tetragonal Sr6TeS4 [P4212, No. 90] was studied in ML-r²SCAN+rVV10, where its E_ZPE equals 26 meV/atom.